Surrogate-model predictions

{"compound": "Ti(10-11)/4H SiC(0001)A interface", "method": "surrogate r2SCAN+rVV10", "remark": "this method failed a lab check: work of separation", "W_sep [J m⁻²]": 6.72}
{"compound": "Pm-3m YMg(110) on P-421c Pd4Se(100)", "method": "surrogate r2SCAN+rVV10", "W_sep [J m⁻²]": 4.15}
{"compound": "Ni3B(010)/WN(10-10) interface", "method": "surrogate r2SCAN+rVV10", "W_sep [J m⁻²]": 2.93}
{"compound": "MgPd(110)/BaAg5(11-21) interface", "method": "surrogate r2SCAN+rVV10", "W_sep [J m⁻²]": 1.79}
{"compound": "Zn(0001) on MgCO3(10−14) (calcite structure)", "method": "surrogate r2SCAN+rVV10", "remark": "this method failed a lab check: a work of adhesion's change between two substrates", "W_sep [J m⁻²]": 0.34}
{"compound": "Sr(001)/wurtzite-structured GaN(11−20)", "method": "surrogate r2SCAN+rVV10", "remark": "this method failed its lab check", "W_sep [J m⁻²]": 1.58}
{"compound": "Mo2B(211)/NbSe2(0001) interface", "method": "surrogate r2SCAN+rVV10", "W_sep [J m⁻²]": 2}
{"compound": "Pm-3m YbIn(110) on P6/mmm YB2(10-11)", "method": "surrogate r2SCAN+rVV10", "W_sep [J m⁻²]": 2.2}
{"compound": "Mg(10-10)/MgTiO3(01-12) interface", "method": "surrogate r2SCAN+rVV10", "remark": "this method failed a lab check: work of separation", "W_sep [J m⁻²]": 1.1}
{"compound": "Cu15Si4(100)/In(110) interface", "method": "surrogate r2SCAN+rVV10", "W_sep [J m⁻²]": 1.91}
{"compound": "BaAg5(10-10)/TbZn(100) interface", "method": "surrogate r2SCAN+rVV10", "W_sep [J m⁻²]": 2.18}
{"compound": "Pnma Pd3B(110) on Pm-3m BaZrO3(100)", "method": "surrogate r2SCAN+rVV10", "remark": "this method failed a lab check: work of separation", "W_sep [J m⁻²]": 1.29}
{"compound": "Ag(001) on TiAl-ended Ti3AlC(001) (antiperovskite structure)", "method": "surrogate r2SCAN+rVV10", "remark": "this method has passed no lab check, and failed one on pairs that react", "W_sep [J m⁻²]": 2.31}
{"compound": "V(110)/rutile-structured SnO2(100)", "method": "surrogate r2SCAN+rVV10", "remark": "this method failed a lab check: a work of adhesion's change between two substrates", "W_sep [J m⁻²]": 5.22}
{"compound": "AlTi4N3(0001)/AlN(10-10) interface", "method": "surrogate r2SCAN+rVV10", "remark": "this method failed a lab check: work of separation", "W_sep [J m⁻²]": 3.64}
{"compound": "PtGe2(110)/NaCl(100) interface", "method": "surrogate r2SCAN+rVV10", "remark": "this method failed a lab check: work of separation", "W_sep [J m⁻²]": 0.2}